ML estimates for possibly hypothetical materials (not simulated directly).

Mg3SiH2 in Cmcm, No. 63 / ML-r2SCAN+rVV10 / conduction-band effective mass along c: 0.3 m0
KAg2Br3 in I4/mmm, No. 139 / ML-r2SCAN+rVV10 / conduction-band effective mass along c: 0.4 m0
LiCsAs3 in Fmmm, No. 69 / ML-r2SCAN+rVV10 / conduction-band effective mass along c: 0.4 m0
RuBr2F2 in Cmmm / ML-r2SCAN+rVV10 / conduction-band effective mass along c: 2.6 m0
K2AgF3 in P-6m2, No. 187 / ML-r²SCAN / conduction-band effective mass along c: 0.7 m0
ordered Rb0.25Li0.75I in Cmmm, No. 65 / ML-r2SCAN+rVV10 / conduction-band effective mass along c: 0.3 m0
Ba2SrSn2Te7 in Cmc2_1, No. 36 / ML-r2SCAN+rVV10 / conduction-band effective mass along c: 0.3 m0
K2CdTe2 in Ibam / ML-r2SCAN+rVV10 / conduction-band effective mass along c: 0.3 m0
LiHgInF6 in P4_2nm, No. 102 / ML-r²SCAN / conduction-band effective mass along c: 0.6 m0
Al4SnGeTe2 in I-42m / ML-r2SCAN+rVV10 / conduction-band effective mass along c: 0.5 m0
CuBi2O4 in C2/m / ML-r2SCAN+rVV10 / conduction-band effective mass along c: 4 m0
mercurous fluoride (HgF) in I4/mmm, No. 139 / ML-r2SCAN+rVV10 / conduction-band effective mass along c: 0.4 m0